compound & symmetry & theory & hyperbolic window width [eV] \\
\hline
Ce₅In₃CuSn₃Rh₆ & Pnnm, #58 & ML-r2SCAN meta-GGA & 0.000 \\
CaTh₃Sc₁₂ & P4/mmm, #123 & ML-r2SCAN meta-GGA & 0.000 \\
YO2Zn10 & Fmmm & ML-r2SCAN meta-GGA & 0.000 \\
La₂Ru₃Mg & Fmmm, #69 & ML-r2SCAN meta-GGA & 0.000 \\
NiRh₃B₂ & C2/m, #12 & ML-r2SCAN meta-GGA & 0.000 \\
CrRh₆Pd & I4mm, #107 & ML-r2SCAN meta-GGA & 0.000 \\
Zn₆InNiAg₅Pt & Immm, #71 & ML-r2SCAN meta-GGA & 0.000 \\
Hf5Sn2P4Pt2 & I4/m & ML-r2SCAN meta-GGA & 0.000 \\